According to ML-r²SCAN+U, strontium manganese niobium oxide (Sr₃MnNb₂O₉) in P-3m1 has a vl of 6.77 km s⁻¹.
At the ML-r2SCAN level, IrPdZnSn in I-4m2 shows a vl of 4.38 km s⁻¹.
According to ML-r2SCAN, Ti₄Ga₃Al intermetallic in P4/mmm has a vl of 6.37 km s⁻¹.
At the ML-r2SCAN level, calcium hafnium niobium nitride (Ca₂HfNbN₄) in P2/m shows a vl of 7.64 km s⁻¹.
At the ML-r2SCAN level, CaLaSi₂As₂ in P-3m1 shows a vl of 4.75 km s⁻¹.
At the ML-r2SCAN level, Na₄GeP₂PdO₁₀ in C2/m shows a vl of 5.48 km s⁻¹.
At the ML-r2SCAN level, calcium rhodium palladium germanide (Ca₂Rh₄PdGe₃) in P-4m2 shows a vl of 4.92 km s⁻¹.
At the ML-r²SCAN+rVV10 level, S₂₀H₁₆N₂P₂ in P-1 shows a vl of 3.26 km s⁻¹.
According to ML-r²SCAN+rVV10, barium europium titanium oxide (Ba₃Eu₈TiO₁₆) in R-3 has a vl of 4.97 km s⁻¹.
At the ML-r2SCAN level, Sr₃MnW₂ intermetallic in P-42m shows a vl of 2.95 km s⁻¹.
According to ML-r2SCAN, calcium nickel phosphide (CaNi₄P₆) in P2 has a vl of 6.77 km s⁻¹.
According to ML-r²SCAN+rVV10, La₃PI₃ in I4₁32 has a vl of 3.42 km s⁻¹.
According to ML-r2SCAN, lutetium gold oxide (Lu₃AuO) in Cmcm has a vl of 3.75 km s⁻¹.
At the ML-r2SCAN level, Ba3La8Mg3Al2Zn2 in Pmm2 shows a vl of 3.15 km s⁻¹.
According to ML-r2SCAN, Y₂CoIrIn intermetallic in Imm2 has a vl of 4.17 km s⁻¹.
According to ML-r²SCAN+rVV10, Bi4Te3Se3 in Cm has a vl of 2.71 km s⁻¹.